The numbers that follow are not calculations or measurements: all are machine-learned estimates of what the specified method would give. Some random noise has been added.

The ML-estimated r2SCAN value of the energy of segregation (dopant at the optimal interface site minus dopant in the semiconductor) for an extra Co atom between lattice sites at the Si(110) face beneath a layer of Ga (α-gallium) (remark: an idealized interface) is -2.33 eV.
Next is a pair of adjacent defects in SiGe, ordered as zinc blende (the real alloy is random) comprising the Sr_Ge substitutional defect and a single Cr atom replacing Si (remark: all defects neutral), where ML-estimated HSE06 puts the defect-pair binding energy at 2.3 eV.
Checked the ML-estimated HSE06 binding energy of the added interstitial for interstitial N bound to a complex of one vacancy and one C on adjoining lattice sites in Si (Fd-3m) (remark: all defects neutral) and got 5.1 eV.
In this work, the neutral binding energy (referenced to the two isolated neutral defects, positive if pairing is favoured) for silicon containing Pd at an interstitial site and a single In atom replacing Si as nearest neighbours at the ML-estimated HSE06 level is about 1.09 eV.
Q: What is the ML-estimated HSE06 binding energy for interstitial Cu and Hf at a site normally held by Cd on neighbouring sites in zinc-blende CdTe (remark: all defects neutral)? A: 0.8 eV.
For the first-neighbour pair formed by the Ni_i defect and the Cl interstitial in germanium, the ML-estimated HSE06 complex binding energy (sum of the two neutral formation energies minus that of the neutral pair) is 0.3 eV.
In the case of Hf at an interstitial site and a single Pd atom replacing Si on neighbouring sites in SiGe (F-43m) (remark: all defects neutral), the binding energy from ML-estimated HSE06 is 2.3 eV.
Note that the ML-estimated r2SCAN relaxed work of separation for Pt(001) deposited over C at 1/2 monolayer coverage on rock salt-type LiCl(001) (remark: not checked against measurements) is about 0.2 J/m2.
Estimated impurity-modified work of separation for an interface holding 4.9e14 atoms/cm² of Cr between W(110) and Mo-ended Mo2B(001) (CuAl2 structure) (remark: this method has passed no lab check, and failed one on pairs that react) (ML-estimated r2SCAN+rVV10): 5.0 J/m2.
The entry for V(110) on paratellurite-type TeO2(101) with 3.5 atoms/nm² of F where the two meet (remark: this method failed a lab check: a work of adhesion's change between two substrates) records the ML-estimated r2SCAN+rVV10 relaxed work of adhesion as about 4.2 J/m².
Q: What is the ML-estimated HSE06 neutral-state binding energy for the Zr-on-Al substitution in the first coordination shell of interstitial Ti in θ-Al2O3? A: about 0.2 eV.
Within ML-estimated HSE06, the binding energy (drop in energy from two distant neutral defects to one neutral pair) for a single O atom replacing Ge adjacent to La occupying one Ge site in SiGe (F-43m) comes to 3.28 eV.
Going by ML-estimated r2SCAN, the interfacial work of separation (both surfaces relaxed, impurity retained by the one that binds it more strongly) for the Au(111)/Co2Si-type Ni2Si(210) interface with 13.7 atoms/nm² of B (remark: not checked against measurements) should be 1.4 J/m2.
ML-estimated r2SCAN+rVV10 predicts the work of separation (relaxed separated slabs minus the joined interface, per unit area, with the impurity on its preferred side) for the Pd(111)/rutile-type RuO2(100) boundary decorated with F at 1 monolayer coverage (remark: this method has passed no lab check, and failed one on pairs that react) to be 1.73 J/m2.
Density functional theory with ML-estimated r2SCAN puts the relaxed work of separation (impurity left on the energetically preferred surface) for Sn(100) deposited over 8.4e14 atoms/cm² of O on MoO2(010) (tugarinovite structure) (remark: not checked against measurements) at 0.6 J/m2.
In ML-estimated HSE06, the defect binding energy (pair and separate parts all uncharged, positive means bound) associated with Ni at an interstitial site in the first coordination shell of the Au interstitial in bulk 2H-WS2 is about 1.1 eV.
Checked the ML-estimated HSE06 pairing energy (isolated neutral defects minus neutral pair, positive if bound) for one Mn atom in place of a host In atom paired with one Ba atom in place of a host In atom at nearest-neighbour distance in bixbyite In2O3 and got 1.3 eV.
